Estimates, from a fitted model

# ML-estimated electronic dielectric constant; ML-estimated thermal conductivity [W m⁻¹ K⁻¹]; ML-estimated bulk modulus [GPa]; ML-estimated band gap [eV]
NaAs3 = 8.8 1.69 18.7 1.50
Nb3Br7 = 7.0 1.66 25.6 0.51
Rb3Nb5Al2Si3O23 = 3.41 1.47 91 4.04
PbSn0.57Ti0.43O3 = 6.1 2.38 111 3.23
Na7Mn2S6 = 3.78 2.30 32.6 2.63
Y3S2F17 = 2.12 1.44 26.6 6.02
Al0.41Ga0.513B0.027C0.05N = 4.55 11.3 196 4.35
Sr3CuNb2O9 = 4.72 2.21 142 2.49
Ba3Mg2ZrB12O25 = 2.84 3.18 65 5.92
Li4Re6Pb4O17 = 7.5 2.76 119 0.64
CuTi1.43Mn0.57S4 [Fd-3m] = 12.6 1.17 92 0.40
MgInCoS4 = 6.0 2.40 74 1.68
CuBSe2 = 7.7 5.7 99 3.01
Cs2Ag2SnSe4 = 5.2 0.367 18.3 2.11
CsI0.9F0.1 [Pm-3m, No. 221] = 3.01 0.73 13.2 6.00
Al0.6In0.4Sb = 11.5 6.5 54 1.27
Ba2Ti9Zn7O27 = 5.2 2.15 167 3.16
Rb3AlCoPtF12 = 2.19 1.19 41.8 3.06
Te3As = 25.9 1.04 25.5 0.69
ZrSe1.75S0.25 [Pnma] = 9.8 3.76 37.7 1.07
KCaF3 = 1.93 4.44 50 10.86
Sr0.1886Fe0.7544O = 6.0 3.80 131 0.83
Cl2F14Ge3Sr2 = 2.13 1.35 40.4 6.88
NaSiVS5 = 6.0 1.45 28.6 1.28